Rough figures, taken from calculations and perturbed at random.

In the approximate r2SCAN+rVV10 with HSE06 band edges description of cubic ScPtSb(110) covered by cubic SrTl(110) (remark: this method failed a lab check: a barrier's change between two metals on one substrate), the Ec − EF at the interface is about 0.5 eV.
The approximate hybrid DFT (HSE06) result for the metastable double acceptor level (-1/-2) below Ec of F_i-Ca_Hf in baddeleyite-type hafnia (remark: Ca_Hf–F_i(-1) can rearrange into a lower defect; the host may rearrange around Ca_Hf–F_i(-1); Ca_Hf–F_i can rearrange into a lower defect) is 3.42 eV.
The approximate hybrid DFT (HSE06) prediction for the binding energy Eb (neutral pair from neutral constituents, energy cost of separating the pair) of a vacancy of O next to a vacancy of Ti in tetragonal SrTiO3 (I4/mcm) (remark: sensitive to the host's soft mode; the perfect host can distort, which the reference lacks; the host may rearrange around v_O–v_Ti(0); the host may rearrange around v_Ti(0); v_Ti can rearrange into a lower defect) is about 4.85 eV.
If you need the metastable acceptor level (0/-1) above Ev for Va_O-Zn_Ga in IGZO (InGaZnO4) (P2/m, No. 10, ordered alloy phase), approximate DFT (r2SCAN) gives 2.3 eV.
Within the approximate hybrid DFT (HSE06) approximation, the energy of an interstitial in bulk Si relative to the main interface site for interstitial H at the Si/Si0.75Ge0.25(001) interface (1.66×10¹⁴ atoms/cm²) (remark: the alloy is an ordered stand-in) takes the value 0.01 eV.
Within approximate hybrid DFT (HSE06), the binding energy Eb (neutral pair from neutral constituents, energy cost of separating the pair) for Zr_Hf-Mg_Hf in m-hafnia comes to 0.27 eV.
Applied to Fe_Ga-F_O in beta-gallium(III) oxide (C2/m, No. 12), approximate DFT (r2SCAN) gives the binding energy Eb (F_O^{+1} + Fe_Ga^{0} ⇌ (F_O–Fe_Ga)^{+1}, energy cost of separating the pair) as about -0.02 eV.
Checked the approximate HSE06 + SOC ΔEv (AlAs0.8125P0.1875 relative to In0.3125Al0.3125Ga0.375As0.125P0.875) for an AlAsP (18.75% P)/In0.3125Al0.3125Ga0.375As0.125P0.875 heterostructure (substrate: GaAs0.8125P0.1875(001)) and got -0.18 eV.
The entry for Ta_Hf-Sc_Hf in ordered Hf0.5Zr0.5O2 (Pc, No. 7, ordered alloy phase) (remark: some electrons of Sc_Hf–Ta_Hf(-4) may be the host's own) records the approximate hybrid DFT (HSE06) metastable transition level (-3/-4) below Ec as about 0.78 eV.
The table lists the approximate PBE0 transition level (-1/-3) above Ev for Al on Zr's site next to a vacancy of O in HfZrO4 (Pc, an ordered alloy) as about 5.78 eV.
What does approximate hybrid DFT (HSE06) give for the acceptor level (0/-1) above Ev of Li_Ga-As_N in wurtzite gallium(III) nitride (P63mc, No. 186) (remark: As_N–Li_Ga can rearrange into a lower defect)? 1.21 eV.
System: Bi incorporated on the As sublattice at the AlAs-on-GaAs(001) interface (1.56×10¹⁴ atoms/cm²); functional: approximate hybrid DFT (HSE06); segregation energy E_seg from the AlAs interior: -0.32 eV.
With approximate DFT (r2SCAN), the work per unit area to separate the interface without relaxation for Pb3Ca deposited on a-HfSiO4 (remark: a learned potential made the glass) is 1.0 J m⁻².
Result for C on O's site next to F on O's site in monoclinic ZrO2 (P21/c) (remark: C_O–F_O(+7) may not be converged), approximate DFT (r2SCAN) level, transition level (+7/+5) above Ev: 1.28 eV.
Approximate r2SCAN+rVV10 with HSE06 band edges ΔEc (MgBr2 relative to SnS2) for MgBr2 on SnS2: about 2.6 eV.
For Si_C-N_C in carbon (C) (Fd-3m, No. 227), we find the approximate DFT (r2SCAN) lowest calculated energy vs. the NN pair (charge +1, separation 2.95 Å) to be 1.1 eV.
